Estimated by a model fitted to DFT

Within surrogate r²SCAN+rVV10, Fm-3m YH2(111) on P42/mnm MoO2(101) is found to have an interface separation energy of 2.39 J m-2.

Cmcm Hf3AlN(010) on P-3m1 MgCl2(0001) was studied in surrogate r²SCAN+rVV10 (remark: this method failed a lab check: work of separation), where its interface separation energy equals 0.34 J m-2.

R-3m B13C2(01-12) on I-4 Zr3Te(110) was studied in surrogate r²SCAN+rVV10, where its interface separation energy equals 5.47 J m-2.

Within surrogate r²SCAN+rVV10, I4/mmm Na2HgO2(001) on Pna21 MgSiN2(100) is found to have an interface separation energy of 1.05 J m-2.

Pnma Ba3GeO(010) on P4/nmm WO3(001) was studied in surrogate r²SCAN+rVV10, where its interface separation energy equals 1.64 J m-2.

Within surrogate r²SCAN+rVV10, Pm-3m SrHg(111) on C2/m ZnV2O6(001) (remark: this method failed a lab check: work of separation) is found to have an interface separation energy of 2.09 J m-2.

P6/mmm TiB2(0001) on R-3m Pt3Te4(0001) was studied in surrogate r²SCAN+rVV10, where its interface separation energy equals 2.76 J m-2.

I4/mmm SnF4(001) on Pm-3m BaSnO3(100) was studied in surrogate r²SCAN+rVV10, where its interface separation energy equals 0.41 J m-2.

Within surrogate r²SCAN+rVV10, P4/mmm PdHg(111) on P63/mmc Ti(0001) is found to have an interface separation energy of 3.79 J m-2.

Pm-3m ZrRh3(100) on I4/mmm RbAgO(110) was studied in surrogate r²SCAN+rVV10 (remark: this method failed a lab check: work of separation), where its interface separation energy equals 1.49 J m-2.

P6422 TaSi2(0001) on R-3m KLaO2(0001) was studied in surrogate r²SCAN+rVV10 (remark: this method failed a lab check: work of separation), where its interface separation energy equals 0.41 J m-2.

Pm-3n Mo3Si(110) on Fm-3m Ag(110) was studied in surrogate r²SCAN+rVV10, where its interface separation energy equals 3.3 J m-2.

Fm-3m Ag(111) on Im-3m Li(100) was studied in surrogate r²SCAN+rVV10, where its interface separation energy equals 1.55 J m-2.

Within surrogate r²SCAN+rVV10, P63/mmc Co(10-11) on P63/mmc WB2(0001) is found to have an interface separation energy of 5.33 J m-2.

Within surrogate r²SCAN+rVV10, I-42d AgAlTe2(110) on F-43m ScNiSb(110) is found to have an interface separation energy of 1.61 J m-2.

P-3m1 MgBr2(0001) on R-3m RbHoO2(10-11) was studied in surrogate r²SCAN+rVV10, where its interface separation energy equals 0.2 J m-2.